Estimated by a model fitted to DFT

Q: What does estimated r2SCAN+rVV10 give for the Pnma IrGe(011)/C2/m Sc2Si2O7(010) interface (remark: this method failed a lab check: work of separation)?
A: The work of separation is 1.01 J/m2.

Q: What does estimated r2SCAN+rVV10 give for I4/mcm CuAl2(101) on P-3m1 Ho2O2Se(01-11) (remark: this method failed a lab check: work of separation)?
A: The work of separation is 1.23 J/m2.

Task: estimate the estimated r2SCAN+rVV10 result for I4/mcm Pt3Ge(211) on P63/mmc Co(10-10).
Answer: work of separation 3.51 J/m2

Q: What does estimated r2SCAN+rVV10 give for the Ag(111)/monazite-structured LaPO4(010) interface (remark: this method failed a lab check: a work of adhesion's change between two substrates)?
A: The work of separation is 0.51 J/m2.

Task: estimate the estimated r2SCAN+rVV10 result for the R-3 NaBiO3(0001)/Pm-3m SrTiO3(100) interface.
Answer: work of separation 0.88 J/m2

Q: What does estimated r2SCAN+rVV10 give for the Ir(001)/fluorite-structured CeO2(110) interface (remark: this method failed a lab check: a work of adhesion's change between two substrates)?
A: The work of separation is 2.07 J/m2.

Task: estimate the estimated r2SCAN+rVV10 result for the Cu3Au(111)/Ca-terminated orthorhombic perovskite-structured CaTiO3(010) interface (remark: this method failed a lab check: a work of adhesion's change between two substrates).
Answer: work of separation 0.97 J/m2

Q: What does estimated r2SCAN+rVV10 give for the Pnma TiSi(001)/P21/m V2O5(001) interface (remark: this method failed a lab check: work of separation)?
A: The work of separation is 2.52 J/m2.